Values estimated by a neural network for known or invented materials (not first-principles results).

According to ML-DFT-r2SCAN, MgSr$_5$Ba$_2$ (Pbam) has a resistivity ρ at 300 K of 71 μΩ-cm.
At the ML-DFT-r2SCAN level, TaWGaB2 (Pmmn) shows an estimated VBM–CBM gap of 0.00 eV.
At the ML-r²SCAN+rVV10, quasi-harmonic to first order level, InRbSb (C2/m) shows a r2SCAN-calculated average linear thermal expansivity at T = 300 K of 18.2 ×10⁻⁶ K⁻¹.
At the ML-r²SCAN+rVV10 level, rock salt-structured TaN(001) covered by Al$_3$Sc(111) (remark: this method failed a lab check) shows a W$_{sep}$ of 2.18 J/m².